Compound; Symmetry; Case; Theory; Valence band maximum below the vacuum level [eV]
(11-23) F6MgSn surface; R-3; from the bulk band edges; ML-HSE06; 12.06